formula, method, remark, formation energy [eV per atom]
amorphous La64Mo36 oxide, ML-r2SCAN+rVV10, a learned potential made the glass, -3.2
a-(TiO2)0.842(Bi2O3)0.053(HfO2)0.105, ML-r2SCAN+rVV10, a learned potential made the glass, -3.2
amorphous Si21Co51N28 at 2.415 g/cm³, ML-r2SCAN+rVV10, a learned potential made the glass, 0.0
a-(GeO2)0.726(B2O3)0.172(Bi2O3)0.102, ML-r2SCAN+rVV10, a learned potential made the glass, -1.9
a-Ge0.77Mg0.14Al0.09O0.907N0.605, ML-r2SCAN+rVV10, a learned potential made the glass, -1.4
a-Ta52Ge38Sb10, ML-r2SCAN+rVV10, a learned potential made the glass, 0.0
a-(Ta2O5)0.451(HfO2)0.361(Nb2O5)0.107(Lu2O3)0.082, ML-r2SCAN+rVV10, a learned potential made the glass, -3.2
a-Ge53Te40Se7, ML-r2SCAN+rVV10, a learned potential made the glass, 0.1
amorphous Ag32Se55Te13, ML-r2SCAN+rVV10, a learned potential made the glass, 0.0
a-(GeO2)0.61(Al2O3)0.22(ZrO2)0.171, ML-r2SCAN+rVV10, a learned potential made the glass, -2.5
amorphous La61Si17Cu13Hf9 oxide, ML-r2SCAN+rVV10, a learned potential made the glass, -3.4
a-Si0.95B0.05O0.809N0.777, ML-r2SCAN+rVV10, a learned potential made the glass, -1.9
Co40Fe27P33 metallic glass, ML-r2SCAN, a learned potential made the glass, -0.2
amorphous Pd56P31W10Nb3, ML-r2SCAN, a learned potential made the glass, -0.3
amorphous Si63P22B15 oxynitride with 42% N, ML-r2SCAN+rVV10, a learned potential made the glass, -1.9
amorphous Bi53Al29N18 oxide, ML-r2SCAN+rVV10, a learned potential made the glass, -1.9
amorphous Zn50Sb21In19Sn10 oxide, ML-r2SCAN+rVV10, a learned potential made the glass, -1.7
amorphous Ni59B34Y7 oxide, ML-r2SCAN+rVV10, a learned potential made the glass, -2.1
amorphous Ti57Si36Mg7 oxynitride with 30% N, ML-r2SCAN+rVV10, a learned potential made the glass, -2.6
amorphous Hf35Ti33Ga32 oxide, ML-r2SCAN+rVV10, a learned potential made the glass, -3.1
amorphous Ta76Sr24 oxide, ML-r2SCAN+rVV10, a learned potential made the glass, -3.1
a-(BaO)0.56(PbO)0.44, ML-r2SCAN+rVV10, a learned potential made the glass, -2.1
a-(ZrO2)0.594(Ta2O5)0.29(HfO2)0.116, ML-r2SCAN+rVV10, a learned potential made the glass, -3.4
a-Hf0.88B0.12O1.798N0.095, ML-r2SCAN+rVV10, a learned potential made the glass, -3.5